Task: estimate the ML-r2SCAN+rVV10 result for Sn(100) on a LiTaO3(10−10) substrate (remark: this method failed a lab check).
Answer: work of interfacial separation per unit area 0.43 J/m²

Task: estimate the ML-r2SCAN+rVV10 result for Ag(001) on a ZrSi(210) substrate (remark: this method failed a lab check).
Answer: work of interfacial separation per unit area 2.10 J/m²

Q: What does ML-r2SCAN+rVV10 give for Pt3Sn(111) on a RhSi(110) substrate (remark: this method failed a lab check)?
A: The work of interfacial separation per unit area is 2.97 J/m².

Q: What does ML-r2SCAN+rVV10 give for La(111) on a MoSi2(001) substrate (remark: this method failed a lab check)?
A: The work of interfacial separation per unit area is 3.24 J/m².

Task: estimate the ML-r2SCAN+rVV10 result for Pb(111) on a Hf-terminated SrHfO3(101) substrate (remark: this method failed a lab check).
Answer: work of interfacial separation per unit area 0.61 J/m²

Q: What does ML-r2SCAN+rVV10 give for Pt(111) on an α-cristobalite-type SiO2(101) substrate (remark: this method failed a lab check)?
A: The work of interfacial separation per unit area is 0.39 J/m².

Task: estimate the ML-r2SCAN+rVV10 result for Ir(111) on a MoO2(100) substrate (remark: this method failed a lab check).
Answer: work of interfacial separation per unit area 1.89 J/m²

Q: What does ML-r2SCAN+rVV10 give for CoAl(110) on PbF2(111) (fluorite structure) (remark: this method failed a lab check)?
A: The work of interfacial separation per unit area is 0.82 J/m².

Task: estimate the ML-r2SCAN+rVV10 result for Ta(110) on a HfGeO4(001) substrate (remark: this method failed a lab check).
Answer: work of interfacial separation per unit area 2.92 J/m²

Q: What does ML-r2SCAN+rVV10 give for Ag(001) on a Si-terminated La2SiO5(010) substrate (remark: this method failed a lab check)?
A: The work of interfacial separation per unit area is 0.67 J/m².

Q: What does ML-r2SCAN+rVV10 give for Ag(111) on a La-terminated La2SiO5(010) substrate (remark: this method failed a lab check)?
A: The work of interfacial separation per unit area is 0.69 J/m².

Task: estimate the ML-r2SCAN+rVV10 result for Au(001) on LaPO4(010) (monazite structure) (remark: this method failed a lab check).
Answer: work of interfacial separation per unit area 0.53 J/m²